Learned estimates of DFT results for real and hypothetical materials (not simulated directly):

## Ga(010) on TaN-terminated Ta2N(11−21) (ε-Fe2N structure)
ML-r2SCAN+rVV10 results
remark: this method failed a lab check
interface separation energy: 2.77 J m⁻²

## Ca(111) on MoN-terminated MoN(11−20) (δ-MoN structure)
ML-r2SCAN+rVV10 results
remark: this method failed a lab check
interface separation energy: 2.52 J m⁻²

## TiN(001) on B-ended TaB2(0001) (aluminium diboride structure)
ML-r2SCAN+rVV10 results
remark: this method failed a lab check
interface separation energy: 2.05 J m⁻²

## Be(0001) on TiO2(110) (rutile structure)
ML-r2SCAN+rVV10 results
remark: this method failed a lab check
interface separation energy: 1.31 J m⁻²

## Pd(111) on Ta2Si(101) (CuAl2 structure)
ML-r2SCAN+rVV10 results
remark: this method failed a lab check
interface separation energy: 4.88 J m⁻²

## Ce(111) on ZrO2(111) (baddeleyite structure)
ML-r2SCAN+rVV10 results
remark: this method failed a lab check
interface separation energy: 1.74 J m⁻²

## Pd(111) on C(0001) (graphite structure)
ML-r2SCAN+rVV10 results
remark: this method failed a lab check
interface separation energy: 0.64 J m⁻²

## Co(0001) on CaZrO3(001) (orthorhombic perovskite structure)
ML-r2SCAN+rVV10 results
remark: this method failed a lab check
interface separation energy: 1.46 J m⁻²